# Neural-network predictions for possibly hypothetical materials (not simulated directly)

Within ML-HSE06 with spin–orbit coupling, the HgMgSe (Hg fraction 0.4375)/AlGaAs (Al fraction 0.625) interface, pseudomorphic on GaAs(001) (remark: this method failed a lab check) is found to have a band offset VBM(Hg<sub>0.4375</sub>Mg<sub>0.5625</sub>Se) − VBM(Al<sub>0.625</sub>Ga<sub>0.375</sub>As) of -0.49 eV.